{"compound": "orthorhombic Au₄Sc₂YSi₄", "space_group": "Immm, no. 71", "method": "ML-r2SCAN meta-GGA", "formation energy [eV per atom]": -0.71}
{"compound": "amorphous Hf61Al23Si16 oxide", "method": "ML-r2SCAN with HSE06's shift", "remark": "a learned potential made the glass; this method failed a lab check", "estimated Tauc gap [eV]": 5.73}
{"compound": "IrRu on amorphous ZrO2", "method": "ML-r2SCAN meta-GGA", "remark": "a learned potential made the glass", "unrelaxed work of separation [J/m²]": 2.18}
{"compound": "orthorhombic ZnCu₆Zr₅", "space_group": "Immm, no. 71", "method": "ML-r2SCAN meta-GGA", "plasma frequency [eV]": 2.70}
{"compound": "Sr(001)/SiO₂(100) (rutile structure) interface", "method": "ML-r2SCAN+rVV10", "remark": "this method failed a lab check", "work of separation [J/m²]": 0.61}
{"compound": "(HfO₂)₀.₇₃₇(Al₂O₃)₀.₁₁₇(MgO)₀.₁₄₅ glass", "method": "ML-r2SCAN+rVV10", "remark": "a learned potential made the glass", "density [g/cm³]": 7.86}
{"compound": "hexagonal aluminum nitride (AlN)", "space_group": "P6₃mc, no. 186", "system": "Ag atom occupying an Al lattice site", "method": "ML-r2SCAN with HSE06 band edges", "remark": "further charges may be stable", "transition level above valence band (0/-1) [eV]": 2.15}
{"compound": "crystalline Y on amorphous HfSiO4", "method": "ML-r2SCAN meta-GGA", "remark": "a learned potential made the glass; this method failed a lab check", "effective work function [eV]": 3.65}
{"compound": "ScRu deposited on β-Ga₂O₃(100)", "method": "ML-r2SCAN with HSE06 band edges", "remark": "this method failed a lab check", "electron barrier [eV]": 0.04}
{"compound": "orthorhombic barium yttrium tantalate (Ba₂YTaO₆)", "space_group": "P2₁2₁2₁, no. 19", "method": "ML-r2SCAN+rVV10", "estimated band gap [eV]": 4.19}
{"compound": "N17H15BrO", "space_group": "Fdd2", "method": "ML-r2SCAN+rVV10", "hole mass [m_e]": 17.7}
{"compound": "cubic Au₄Ba₈AsP₃", "space_group": "Pm3̄m, no. 221", "method": "ML-r2SCAN meta-GGA", "hole mass [m_e]": 0.55}
{"compound": "tetragonal ordered Hg₀.₅Cd₀.₅Te", "space_group": "P4̄m2, no. 115", "system": "Li atom occupying a Hg lattice site, in the growth that favours it most", "method": "ML-r2SCAN+rVV10 with HSE06 band edges", "remark": "further charges may be stable", "formation energy with Fermi level in mid gap [eV]": 0.27}
{"compound": "4H-SiC with a Sn₀.₇Al₀.₃O₁.₁₅ overlayer", "method": "ML-r2SCAN with hybrid band edges", "remark": "a learned potential made the glass; this method failed a lab check", "electron barrier [eV]": -1.17}
{"compound": "orthorhombic PtIr(1 0 2) surface", "space_group": "P2₁2₁2, no. 18", "method": "ML-r2SCAN meta-GGA", "surface energy [J/m²]": 2.19}
{"compound": "UZrAu2Ni2", "space_group": "P-6m2", "method": "ML-r2SCAN meta-GGA", "plasma frequency [eV]": 2.62}
{"compound": "monoclinic silica (SiO₂)", "space_group": "P2₁/c, no. 14", "system": "neutral O monovacancy, O-rich", "method": "ML-r2SCAN+rVV10", "formation energy [eV]": 5.57}
{"compound": "hexagonal IrY₃(112̄0) surface", "space_group": "P6₃/mcm, no. 193", "method": "ML-r2SCAN meta-GGA", "surface energy [J/m²]": 0.97}
{"compound": "YAg deposited on Si(100), with Se segregation", "method": "ML-r2SCAN with HSE06 band edges", "remark": "this method failed a lab check", "electron barrier [eV]": 0.14}
{"compound": "SrGeO₃/NaSbO₃ interface, (001) orientation, at the in-plane lattice constant of SrGeO₃", "method": "an ML model of a dielectric-dependent hybrid + spin-orbit coupling", "remark": "this method failed a lab check", "electron barrier from the first layer into the second [eV]": 0.43}
{"compound": "cubic Ag₁₄Sb₇As₃S₂₄", "space_group": "P4̄3n, no. 218", "system": "migration of the Ag vacancy, ion charge: 1, path: the easiest", "method": "ML-r2SCAN on a learned potential's paths", "migration barrier [eV]": 0.46}
{"compound": "hexagonal Hf₃AsSe₂", "space_group": "P6̄2m, no. 189", "method": "ML-r2SCAN meta-GGA", "resistivity at 300 K [μΩ cm]": 35.9}
{"compound": "monoclinic Nb₂Ta₂MgLi₂O₈", "space_group": "P2/m, no. 10", "method": "ML-r2SCAN meta-GGA", "remark": "without LO-TO splitting", "highest zone-center phonon frequency [cm⁻¹]": 723}
{"compound": "rhombohedral Tl₆Ni₂₁MgN₇", "space_group": "R3̄, no. 148", "method": "ML-r2SCAN meta-GGA", "bulk modulus [GPa]": 156}